Estimated by a model fitted to DFT

[surrogate r2SCAN+rVV10] rhombohedral HgIn(01-12)/cubic Al(111): work of separation = 1.3 J/m²
[surrogate r2SCAN+rVV10] hexagonal YSi2(11-20)/cubic NaBr(110) (remark: this method failed a lab check: work of separation): work of separation = 0.37 J/m²
[surrogate r2SCAN+rVV10] K(110) on MoSi2(101) (molybdenum disilicide structure) (remark: this method has passed no lab check, and failed one on pairs that react): work of separation = 1.19 J/m²
[surrogate r2SCAN+rVV10] cubic Li2Te(111)/tetragonal AlGaAs2(001) [zincblende (100)]: work of separation = 0.56 J/m²
[surrogate r2SCAN+rVV10] tetragonal ZrO2(100)/orthorhombic Zn2SnO4(001) [spinel (100)]: work of separation = 1.81 J/m²
[surrogate r2SCAN+rVV10] CuPd(110) bonded to WSi-terminated W5Si3(110) (W5Si3 type) (remark: this method has passed no lab check, and failed one on pairs that react): work of separation = 4.31 J/m²
[surrogate r2SCAN+rVV10] hexagonal Ti(10-10)/monoclinic Ag2ZnSiS4(010) (remark: this method failed a lab check: work of separation): work of separation = 2.5 J/m²
[surrogate r2SCAN+rVV10] cubic CoGa(111)/hexagonal ThNi2(10-11): work of separation = 3.82 J/m²
[surrogate r2SCAN+rVV10] P213 CoSi(110) on F-43m GaN(100) (remark: this method failed a lab check: work of separation): work of separation = 3.81 J/m²
[surrogate r2SCAN+rVV10] P4/mmm CoPt(001) on P63/mmc Nb2AlC(0001): work of separation = 5.73 J/m²
[surrogate r2SCAN+rVV10] cubic ScAl3(100)/trigonal PdTe2(0001): work of separation = 1.55 J/m²
[surrogate r2SCAN+rVV10] cubic CoSi2(110)/cubic CsPbF3(110) (remark: this method failed a lab check: work of separation): work of separation = 0.92 J/m²
[surrogate r2SCAN+rVV10] tetragonal CdZnTe2(001) [zincblende (100)]/cubic BP(100): work of separation = 1.49 J/m²
[surrogate r2SCAN+rVV10] P63/mmc AgCoO2(0001) on R-3 La4Ti3O12(0001): work of separation = 1.3 J/m²
[surrogate r2SCAN+rVV10] tetragonal GeO2(100)/monoclinic LuTaO4(010): work of separation = 0.32 J/m²
[surrogate r2SCAN+rVV10] R-3c GaF3(01-12) on P-31m SrSb2O6(10-11): work of separation = 1.13 J/m²
[surrogate r2SCAN+rVV10] cubic ScB12(111)/cubic CdTe(111)B (remark: this method failed a lab check: work of separation): work of separation = 1.23 J/m²
[surrogate r2SCAN+rVV10] orthorhombic Ir2Si(010)/cubic CeO2(110) (remark: this method failed a lab check: work of separation): work of separation = 1.75 J/m²
[surrogate r2SCAN+rVV10] cubic RuAl(110)/tetragonal CuAlS2(110) (remark: this method failed a lab check: work of separation): work of separation = 1.93 J/m²
[surrogate r2SCAN+rVV10] TiSi2(111) [Fddd]/cubic Ni(100): work of separation = 4.49 J/m²
[surrogate r2SCAN+rVV10] hexagonal VB2(10-11)/orthorhombic RuB2(110): work of separation = 3.93 J/m²
[surrogate r2SCAN+rVV10] P213 CoSi(100) on F-43m BeTe(100) (remark: this method failed a lab check: work of separation): work of separation = 1.42 J/m²
[surrogate r2SCAN+rVV10] cubic YB6(110)/tetragonal Pt3Ge(112): work of separation = 3.5 J/m²
[surrogate r2SCAN+rVV10] hexagonal Lu(10-10)/cubic Nb(100): work of separation = 3.25 J/m²
[surrogate r2SCAN+rVV10] tetragonal ZnSnAs2(110)/orthorhombic Sr3GeO(100): work of separation = 1.29 J/m²
[surrogate r2SCAN+rVV10] tetragonal Na2HgO2(001)/orthorhombic KAs(001): work of separation = 0.36 J/m²
[surrogate r2SCAN+rVV10] P63/mmc CuScO2(11-20) on I-42m Ag2ZnSnS4(001): work of separation = 0.79 J/m²
[surrogate r2SCAN+rVV10] tetragonal Ta2Se(001)/rhombohedral ZnGeO3(0001) (remark: this method failed a lab check: work of separation): work of separation = 0.57 J/m²
[surrogate r2SCAN+rVV10] cubic Pt(111)/tetragonal CaCrO4(101) (remark: this method failed a lab check: work of separation): work of separation = 0.82 J/m²
[surrogate r2SCAN+rVV10] tetragonal Ti5Se4(110)/tetragonal RbN3(112) (remark: this method failed a lab check: work of separation): work of separation = 0.53 J/m²
[surrogate r2SCAN+rVV10] orthorhombic LiB3O5(100)/orthorhombic YCrO3(100): work of separation = 1.99 J/m²
[surrogate r2SCAN+rVV10] cubic Nb(100)/tetragonal MoO2(100): work of separation = 3.01 J/m²